indium (In) (No. 141), dilute solid solution of aluminum by ML-DFT (r2SCAN) → heat of solution ΔH_sol from the pure element 0.52 eV
yttrium (Y) (No. 191), dilute solid solution of silver by ML-DFT (r2SCAN) → heat of solution ΔH_sol from the pure element -0.14 eV